None of the values below was calculated or measured; each is a machine-learned estimate of what the named method would yield. Some random noise has been added.

If ML-predicted HSE is used for a substitutional Ga impurity neighboring a C interstitial in diamond-cubic Ge, the resulting binding energy Eb for neutral pair from neutral constituents (positive if bound) is about 0.7 eV.
With the ML-predicted HSE functional, the association energy for neutral defects (energy released on pairing) for the Al–Ag complex (Al_In–Ag_i) in InP works out to about 0.4 eV.
ML-predicted r2SCAN+rVV10 relaxed work of separation for Au(111)/SrF₂(111) with 10.9 boron atoms per square nanometre between film and substrate (remark: this method failed a lab check: a work of adhesion's change between two substrates): 0.5 J m-2.
Entry for a defect pair of an indium substitutional and the hafnium interstitial in Si (silicon): ML-predicted HSE binding energy (positive if they attract) (between neutral defects) = about 2.0 eV.
At the ML-predicted r²SCAN level, the segregation energy (energy change on moving the dopant from inside the semiconductor to its most stable interface site) for antimony occupying one Si site located at the SiGe(001)/Gd boundary (remark: an idealized interface) is -3.1 eV.
The ML-predicted HSE functional places the E_bind (positive = bound) for neutral pair from neutral constituents for H on O's site next to interstitial Cu in anatase TiO2 (I41/amd) at 1.9 eV.
The ML-predicted r2SCAN+rVV10 functional places the relaxed adhesion energy (work per area to split the interface, minimized over which surface keeps the impurity) for the Ag(111)-on-baddeleyite-type ZrO₂(-111) interface carrying oxygen at an areal density of 6.0 nm^-2 (remark: this method failed a lab check: a work of adhesion's change between two substrates) at 1.2 J m-2.
For the E$_{bind}$ (positive if bound) for neutral defects of a complex of interstitial W and Cr on a lattice site in diamond-cubic germanium, ML-predicted HSE yields about 2.5 eV.
ML-predicted HSE predicts the binding energy (positive if they attract) (between neutral defects) for a substitutional Y impurity at the Zn site neighboring a substitutional Au impurity at the Zn site in zinc blende ZnS (F-43m, cubic) to be about 3.3 eV.
Property: binding energy Eb for neutral pair from neutral constituents (isolated defects minus complex); system: Be on Si's site next to O on Ge's site in zinc-blende SiGe (F-43m, an ordered alloy); ML-predicted HSE value: about 1.6 eV.
Note on an interstitial carbon atom at the interface of SrO on SiGe(001) (remark: an idealized interface; a learned potential made the glass): bulk-to-interface segregation energy with ML-predicted r²SCAN is -0.3 eV.
Our ML-predicted HSE estimate of the Eb for neutral defects (> 0 is attractive) for C on O's site next to interstitial Nb in rutile TiO2 (P42/mnm) is 3.67 eV.
